ML-HSE06 with spin–orbit coupling predicts that Al0.8125Ga0.1875As0.6875P0.3125/In0.3125Al0.6875As on Al0.1875Ga0.8125P(001) (remark: this method failed a lab check) has a hole barrier from Al0.8125Ga0.1875As0.6875P0.3125 into In0.3125Al0.6875As of -0.4 eV.

ML-r2SCAN with HSE06's shift gives amorphous Mo65Ca35 oxide (remark: a learned potential made the glass; this method failed a lab check) a predicted Tauc optical gap of 4.3 eV.